# Output of a DFT surrogate (not simulated directly)

- Li3Nb2Tl3Po2Te2Se4 (No. 42): ML-r2SCAN+rVV10 valence-band hole effective mass 0.4 m_0
- CaLaMnCrO6 (No. 7): ML-r2SCAN+U electron band mass 1.4 m_0
- Y3Th2Mg3Sb8 (No. 65): ML-r2SCAN, quasi-harmonic to first order mean linear thermal expansion coefficient at 300 K from r2SCAN 12 ppm/°C
- amorphous Ga22As8Se8S62 (at.%): ML-r2SCAN+rVV10 (remark: a learned potential made the glass) Young's modulus 22 GPa
- Ge2S4F (No. 3), (110) surface, from the bulk band edges: ML-DFT-HSE06 ionization potential 7.3 eV
- CsH4F5 (No. 88): ML-DFT-r2SCAN (remark: without LO-TO splitting) maximum zone-center phonon frequency (no LO-TO splitting) 2763 cm^-1
- 1L WSe2/NiSi2 (110) interface: ML-r2SCAN+rVV10 ideal work of separation (unrelaxed) 0.4 J/m2
- 1L WSe2 covered by a-In0.6Ta0.4O1.9: ML-r2SCAN with hybrid band edges (remark: a learned potential made the glass; this method failed a lab check) electron tunneling barrier -0.5 eV
- amorphous Ta0.76P0.16Al0.08O2.009N0.274: ML-r2SCAN+rVV10 (remark: a learned potential made the glass) formation energy per atom (E_form) -2.7 eV atom⁻¹
- β-AlGaO3/β-AlIn0.5Ga0.5O3 heterojunction, coherently strained to (001)-oriented β-Ga2O3: an ML model of a dielectric-dependent hybrid+SOC (remark: this method failed a lab check) CBM of β-AlIn0.5Ga0.5O3 relative to β-AlGaO3 -0.8 eV
- W host with Al solute at T = 600 K: ML-DFT-r2SCAN GB segregation free energy -0.6 eV
- SrRuO4F (No. 12), Sr vacancy, Δμ at the growth limit of lowest defect ΔHf: ML-r2SCAN with HSE06 band edges (remark: further charges may be stable) formation energy ΔEf with the Fermi level at the center of the bandgap 3.0 eV
- KRh3Te8 (No. 2): ML-DFT-r2SCAN predicted band gap Eg 0.0 eV
- Cu2ZnGeS4 (No. 82), Al replacing Zn, Δμ at the growth limit of lowest defect ΔHf: ML-r2SCAN with HSE06 band edges (remark: further charges may be stable) formation energy ΔEf with the Fermi level at the center of the bandgap 0.6 eV
- Rh2Pd4As (No. 115): ML-DFT-r2SCAN E_f -0.1 eV atom⁻¹
- Cu2ZnSiS4 (No. 121), Nb replacing Si: ML-DFT-HSE06 (remark: further charges may be stable) charge-state transition level (0/-1) referenced to the VBM 1.9 eV
- β-Al0.75Ga1.25O3/β-Al1.25Ga0.75O3 heterojunction, coherently strained to (−201)-oriented β-Ga2O3: an ML model of a dielectric-dependent hybrid+SOC (remark: this method failed a lab check) VBM of β-Al0.75Ga1.25O3 relative to β-Al1.25Ga0.75O3 0.2 eV
- ordered V3Si0.25Sn0.75 (No. 139): ML-DFT-r2SCAN E_f -0.2 eV atom⁻¹
- Nb3Pt on SiGe (110): ML-DFT-r2SCAN interface energy 0.5 J/m2
- Pd2Cu8P (P-6m2), (10-12) surface: ML-DFT-r2SCAN surface energy σ 1.4 J/m2
- KLi6IrO6 (No. 166), interstitial H: ML-DFT-HSE06 (remark: further charges may be stable) charge-state transition level (+1/0) referenced to the VBM 1.4 eV
- BaMg2As2 (No. 164), Cu replacing Mg, Δμ at the growth limit of lowest defect ΔHf: ML-r2SCAN+rVV10 with HSE06 band edges (remark: further charges may be stable) formation energy ΔEf with the Fermi level at the center of the bandgap 0.8 eV
- C6H12N6O10Co (No. 2): ML-r2SCAN+rVV10 valence-band hole effective mass 19 m_0
- AlGeO3 (No. 162), N replacing O, Δμ at the growth limit of lowest defect ΔHf: ML-r2SCAN with HSE06 band edges (remark: further charges may be stable) formation energy ΔEf with the Fermi level at the center of the bandgap 3.1 eV
- MgAs2 (No. 14), (001) surface: ML-r2SCAN+rVV10 surface energy σ 0.6 J/m2
- Sc8C3O4N (No. 111): ML-DFT-r2SCAN predicted band gap Eg 0.0 eV
- BaCo4Si4 (No. 87): ML-DFT-r2SCAN Drude plasma frequency 2.3 eV
- BaInAlSe4 (No. 125): ML-r2SCAN+rVV10, without spin-orbit coupling, averaged at 300 K, over all directions ⟨mh*⟩ 1.1 m_0
- Al0.25Ga0.75As0.6875P0.3125/In0.5Ga0.5As0.25P0.75 on GaAs(001): ML-HSE06+SOC (remark: this method failed a lab check) VBM of Al0.25Ga0.75As0.6875P0.3125 relative to In0.5Ga0.5As0.25P0.75 0.1 eV
- amorphous Sb22Te61S17 (at.%): ML-r2SCAN+D3 (remark: a learned potential made the glass) formation energy per atom (ΔEf) 0.0 eV atom⁻¹
- LiGa6CuTeSe (No. 194): ML-DFT-r2SCAN predicted band gap Eg 0.0 eV
- Nb4GeC2Sb (P-6m2): ML-DFT-r2SCAN shear modulus G 88 GPa